Estimates, from a fitted model

Each compound, then its ML-estimated bulk modulus [gigapascals]
O7Sm2V2 180
CrI2O6 41
Ag5I7Sb2Te2 17
LiFeP4O12 54
MnRh2Se4 90
F3LiSr 79
GdRu4Sb12 100
Al4Bi2S9 34